Predictions of a model fitted to DFT for known or invented materials (not first-principles results).

* copper(II) tantalate [C2/m]: ML-HSE06 electronic dielectric constant 4.31
* RhBi contact to ZnS(110): ML-r2SCAN interfacial energy per unit area (γ_int) 0.83 J m-2
* TbP [Cmcm]: ML-r2SCAN+D4 bulk elastic modulus 91 GPa
* Fm-3m KI(100) on top of Fddd BaAu2P4(001): ML-r2SCAN+rVV10 with HSE06 band edges VBO (KI − BaAu2P4) -1.60 eV